| Formula | Space group | Case | Theory | Remark | Result |
|---|---|---|---|---|---|
| CoCdS2 | I-42d, #122 | - | ML-r²SCAN+rVV10 | - | estimated Eg 1.25 eV |
| Rh6In16VMn16Y | Fdd2, #43 | - | ML-DFT (r2SCAN) | - | ΔHf -0.25 eV atom⁻¹ |
| RuAlO4 | C2/m, #12 | O-site N (N_O) | ML-hybrid DFT (HSE06) | further charges may be stable | acceptor ionization energy (0/1-) 1.49 eV |
| RuMnMg2N4 | C2221, #20 | - | ML-DFT-PBEsol | - | resistivity ρ at 300 K 104 μΩ·cm |